We used a machine-learned model to estimate what the named method would give for every value below; these are not calculations or measurements. Some random noise has been added.

We report the ML-estimated r2SCAN segregation energy (dopant energy at the best interface site minus that inside the semiconductor) for substitutional As at the interface of Ge(110) with an overlayer of W2B (relaxed from COD 1511333) (remark: an idealized interface) as -1.3 eV.
For a single Pt interstitial located at the Si(110)/NiP boundary (remark: an idealized interface), the ML-estimated r2SCAN energy of segregation (dopant at the optimal interface site minus dopant in the semiconductor) is about -1.89 eV.
Our ML-estimated r2SCAN estimate of the dopant segregation energy (positive if the dopant prefers the semiconductor interior to every interface site) for the Ca (fcc)/Si(110) heterointerface hosting S at a site normally held by Si (remark: an idealized interface) is -2.3 eV.
Based on ML-estimated r2SCAN, the dopant segregation energy (best interface site relative to the semiconductor interior, negative if the interface is preferred) for an extra Fe atom between lattice sites where HfZn2 (relaxed from COD 7221109) meets Si(001) (remark: an idealized interface) is estimated at -2.2 eV.
The predicted interfacial dopant segregation energy for Sc at an interstitial site at the LaIr5/Si(111) interface (remark: an idealized interface), using ML-estimated r2SCAN, is -2.0 eV.
With exchange and correlation described by ML-estimated r2SCAN, the segregation energy (final minus initial energy as the dopant leaves the semiconductor interior for the best interface site) for N occupying one Si site at the interface between Lu5Si3 and Si(001) (remark: an idealized interface) is -3.2 eV.
